Values estimated by a neural network for materials that may not exist (not calculations):

Within ML-r2SCAN+rVV10, monoclinic Mn1 O6 W1 Zn2 (#7) is found to have a lead of parallel spins over the best other order of -11 meV per magnetic atom.
Within ML-r²SCAN, tetragonal Mo1 Sn1 (#123) is found to have a lead of parallel spins over the best other order of -2 meV per magnetic atom.
Within ML-r2SCAN+U, monoclinic Be3 Gd1 O8 V2 (#11) is found to have a lead of parallel spins over the best other order of -4 meV per magnetic atom.
monoclinic Ca1 Co1 N2 Sr1 (#12) was studied in ML-r²SCAN, where its lead of parallel spins over the best other order equals -164 meV per magnetic atom.
triclinic Al5 La3 N1 O17 U3 (#2) was studied in ML-r2SCAN+U+rVV10, where its lead of parallel spins over the best other order equals -2 meV per magnetic atom.
Within ML-r2SCAN+U, La16Co7MnIr8O48 (P-1) is found to have a lead of parallel spins over the best other order of -7 meV per magnetic atom.
orthorhombic Cu3 Si2 Ti1 (#59) was studied in ML-r²SCAN, where its lead of parallel spins over the best other order equals -2 meV per magnetic atom.
tetragonal Os3 Si4 Ta1 Y2 (#115) was studied in ML-r²SCAN, where its lead of parallel spins over the best other order equals 0 meV per magnetic atom.
ZrVSb (I4/mmm) was studied in ML-r²SCAN, where its lead of parallel spins over the best other order equals -66 meV per magnetic atom.
Within ML-r²SCAN, cubic Sc1 V2 W1 (#225) is found to have a lead of parallel spins over the best other order of 0 meV per magnetic atom.
triclinic I1 Mg8 Mo1 Sn7 Y15 (#1) was studied in ML-r2SCAN+rVV10, where its lead of parallel spins over the best other order equals -1 meV per magnetic atom.
Within ML-r²SCAN, monoclinic Ba3 Be1 Cu6 O17 V2 (#15) is found to have a lead of parallel spins over the best other order of -8 meV per magnetic atom.
Ba6Mn5V2O3(AsO4)(As2O7)5 (P1) was studied in ML-r2SCAN+U, where its lead of parallel spins over the best other order equals -5 meV per magnetic atom.
Within ML-r²SCAN, rhombohedral Al31 Fe1 O48 (#146) is found to have a lead of parallel spins over the best other order of 0 meV per magnetic atom.
Within ML-r²SCAN, tetragonal In2 Mn1 (#123) is found to have a lead of parallel spins over the best other order of -69 meV per magnetic atom.
Within ML-r²SCAN, monoclinic Au5 Cr12 Pt8 (#14) is found to have a lead of parallel spins over the best other order of -240 meV per magnetic atom.